# Approximate values from a learned model for known or invented materials

compound; method; remark; electron barrier from the first layer into the second [eV]
Si–ZnCdSe (Zn fraction 0.5) heterointerface, pseudomorphic on Ge(110); ML-HSE06+SOC; this method failed a lab check; -0.02
InGaAs (In fraction 0.8125)–In0.6875Al0.3125As0.75Sb0.25 heterointerface, pseudomorphic on In0.875Al0.125P(001); ML-HSE06+SOC; this method failed a lab check; 0.47
AlGaAs (Al fraction 0.25)–AlP heterointerface, pseudomorphic on GaAs(001); ML-HSE06+SOC; this method failed a lab check; -0.52
InGaAs (In fraction 0.6875)–InAsP (P fraction 0.5625) heterointerface, pseudomorphic on InP(001); ML-HSE06+SOC; this method failed a lab check; 0.20
In0.875Ga0.125As/InP on AlSb(001); ML-HSE06+SOC; this method failed a lab check; 0.48
HgZnTe (Hg fraction 0.125)–InAlSb (In fraction 0.5) heterointerface, pseudomorphic on GaSb(001); ML-HSE06+SOC; this method failed a lab check; -0.02
Zn0.625Mg0.375S0.125Te0.875/Hg0.0625Cd0.9375S0.25Se0.75 on ZnTe(001); ML-HSE06+SOC; this method failed a lab check; -1.38
MgSe–InAlSb (In fraction 0.4375) heterointerface, pseudomorphic on CdTe(001); ML-HSE06+SOC; this method failed a lab check; 0.07
ZnMgTe (Zn fraction 0.9375)–ZnCdSe (Zn fraction 0.0625) heterointerface, pseudomorphic on InP(110); ML-HSE06+SOC; this method failed a lab check; -1.39
ZnO–InGaN (In fraction 0.0625) heterointerface, pseudomorphic on GaN(0001); ML-HSE06+SOC; this method failed a lab check; 0.18
Al0.1875Ga0.8125As0.75P0.25–AlAsSb (Sb fraction 0.0625) heterointerface, pseudomorphic on InAs0.625Sb0.375(001); ML-HSE06+SOC; this method failed a lab check; 0.42
InAsP (P fraction 0.75)–GaAsSb (Sb fraction 0.625) heterointerface, pseudomorphic on AlAs0.4375Sb0.5625(001); ML-HSE06+SOC; this method failed a lab check; 0.27